Estimates, from a fitted model

Columns: ML-estimated band gap [eV]; ML-estimated Debye temperature [K]; ML-estimated zero-frequency dielectric constant; ML-estimated H_V [GPa]
BiCuOI0.18Se0.82: 0.87 232 90 1.65
CsZnGaSe3: 2.80 174 8 1.61
Sn0.92Ca0.08Se: 0.84 201 56 0.80
Mg7P2N8: 4.25 733 10 10.1
Ti2YbVO6: 0.54 530 20 11.7
Hg3Zr2S7: 1.72 192 36 1.42
CsSnSbS5: 2.16 182 17 1.10
CsF0.97I0.03: 9.15 170 7.5 0.384
Ca0.1Sr0.9Si2 (Pnma): 0.89 375 18 4.41
Ag0.32P1.8As0.2Se3 (R-3m): 1.70 182 15 1.52
SrHI0.92N0.08: 3.77 183 9 1.48
TmMg2Bi2: 0.09 210 19 2.25
BaAgSF: 2.79 252 15 1.55
SmFe0.7B0.3S3: 0.98 301 18 3.80
InCl5 (C2/m): 3.62 142 4.9 0.57
Rb1.56Zn0.72Ti7.28O16: 3.15 513 27 7.9